A fitted model's guesses for real and hypothetical materials (not calculations)

ML-r2SCAN with HSE06 band edges predicts that interstitial H in ZnGeO3 (space group R3c) (remark: further charges may be stable) has a (+1/0) defect level above the top of the valence band of 3.65 eV.